The numbers that follow are not calculations or measurements: all are machine-learned estimates of what the specified method would give. Some random noise has been added.

For Pd (001) deposited over 9.8 atoms/nm² of Al on B-terminated Mo₂B (001) (remark: this method has passed no lab check, and failed one on pairs that react), the relaxed adhesion energy (work per area to split the interface, minimized over which surface keeps the impurity) expected from ML-r2SCAN+rVV10 is about 3.71 J/m².
Entry for a vacancy decorated with two B on adjacent substitutional sites in germanium with an extra O atom between lattice sites attached: ML-HSE06 capture energy (drop in energy on adding one neutral interstitial to the neutral cluster) = 3.76 eV.
If you need the interfacial work of separation for NaF (110) covered first with P at a coverage of 0.18 ML and then with Al (001) (remark: not checked against measurements), ML-r2SCAN gives 0.72 J/m².
Checked the ML-HSE06 binding energy (positive if they attract) (between neutral defects) for interstitial vanadium next to interstitial vanadium in diamond-cubic Ge (Fd-3m) and got 2.23 eV.
Result for the Cu adatom and an adsorbed Co atom side by side in MoSe₂ monolayer, ML-HSE06 level, neutral-pair binding energy (positive when the pair is more stable than its separate neutral parts): 1.47 eV.
Property: binding energy of the complex (neutral pair from neutral constituents, energy cost of separating the pair); system: the Si-Sb pair (Si_Se–Sb_Se) in 2H-WSe2; ML-HSE06 value: 0.0 eV.
The table lists the ML-HSE06 binding energy (positive if they attract) (between neutral defects) for a complex of a titanium-site vacancy and titanium-site palladium in rutile TiO₂ as 0.25 eV.
Estimated relaxed separation energy per unit area for Pb (001) on Y₂SiO₅ (001) with S at an areal density of 7.6 nm^-2 trapped beneath the film (remark: this method failed a lab check: a work of adhesion's change between two substrates) (ML-r2SCAN+rVV10): about 0.7 J/m².
Within ML-HSE06, the complex binding energy for neutral defects (positive = bound) for Se_Ge–Bi_Ge in α-germanium comes to 1.0 eV.
The entry for an added Na atom on top of the layer and a vacant S site side by side in WS₂ monolayer records the ML-HSE06 complex binding energy (sum of the two neutral formation energies minus that of the neutral pair) as 1.65 eV.
The value we adopt for the ML-HSE06 binding energy (positive if they attract) (between neutral defects) of Cl on O's site next to Fe on Ge's site in alpha-quartz GeO2 (P3121) is 4.8 eV.
For the energy of segregation (dopant at the optimal interface site minus dopant in the semiconductor) for the C_Ge substitutional defect at the interface of Ge (100) with an overlayer of Ni₃Ge (remark: an idealized interface), the ML-r2SCAN value is about -1.89 eV.
We consider a nearest-neighbor Ag$_\text{Si}$–Mn$_\text{i}$ pair in zinc-blende SiGe (F$\bar{4}$3m, compositionally ordered alloy), for which the ML-HSE06 binding energy (neutral pair from neutral constituents, positive = bound) is 1.3 eV.
For reference, the ML-r2SCAN segregation energy (energy change on moving the dopant from inside the semiconductor to its most stable interface site) for interstitial Sc in the interfacial region of Cr₃Si/Si (100) (remark: an idealized interface) is -2.35 eV.
